LiAgIn2Te4 in I-4 by ML-r2SCAN+rVV10 shifted to the HSE06 gap => direct absorption at 589 nm 3.6 per μm
Fr3ScF6 in Fm-3m by ML-r2SCAN shifted to the HSE06 gap => direct absorption at 589 nm 0.0 per μm